Rough figures, taken from calculations and perturbed at random.

Going by approximate PBE0, the transition level above valence band (0/-2) for F on O's site next to La on Zr's site in ZrSiO4 (I41/amd) (remark: F_O–La_Zr(-2) has rearranged away from the named sites; the host may rearrange around F_O–La_Zr(-2)) should be 5.76 eV.
In the case of the H–H complex (H(i)–H(i)) in disilicon dinitride oxide (Si2N2O) (Cmc2_1), the transition level above valence band (+2/0) from approximate PBE0 is about 1.6 eV.
Approximate HSE06 transition level above valence band (-1/-3) for the Sr–Y complex (Sr(Zr)–Y(Zr)) in monoclinic zirconia (remark: the host may rearrange around Sr_Zr–Y_Zr(-1)): 1.57 eV.
Density functional theory with approximate r²SCAN puts the transition level above valence band (+1/0) for Al on Sn's site next to Sb on Sn's site in rutile SnO2 (P42/mnm) at about -0.21 eV.
Using approximate HSE06, we find that the transition level above valence band (+1/0) for the Hf–vacancy complex (Hf(Ga)–V(Ga)) in β-gallium oxide (remark: the host may rearrange around Hf_Ga–v_Ga(+1); Hf_Ga–v_Ga can rearrange into a lower defect) is about 0.4 eV.
Entry for the Sr–Ta complex (Sr(Hf)–Ta(Hf)) in ferroelectric orthorhombic hafnium oxide (remark: some electrons of Sr_Hf–Ta_Hf(-6) may be the host's own; Sr_Hf–Ta_Hf(-6) may not be converged; Sr_Hf–Ta_Hf(-7) may not be converged; some electrons of Sr_Hf–Ta_Hf(-7) may be the host's own): approximate HSE06 transition level above valence band (-6/-7) = about 6.0 eV.
The value we adopt for the approximate PBE0 transition level above valence band (0/-1) of the Li–Sn complex (Li(Ga)–Sn(Ga)) in monoclinic gallium oxide is about 1.62 eV.
In the approximate HSE06 description of interstitial vanadium (V, which isn't a vacancy) in diamond cubic Si (Fd-3m), the transition level above valence band (+2/+1) is 0.21 eV.
The table lists the approximate HSE06 transition level above valence band (+2/0) for the Ca–vacancy complex (Ca(Hf)–V(O)) in baddeleyite-type hafnium oxide (remark: the host may rearrange around Ca_Hf–v_O(+2); a lower state of Ca_Hf–v_O(+2) may be missing) as 0.4 eV.
In approximate r²SCAN, the transition level above valence band (+1/0) associated with Ga on P's site in zinc-blende InP (F-43m) (remark: Ga_P(+1) can rearrange into a lower defect) is about -0.06 eV.
We report the approximate r²SCAN transition level above valence band (+3/+2) for the F–N complex (F(O)–N(O)) in c-indium oxide as about 0.1 eV.
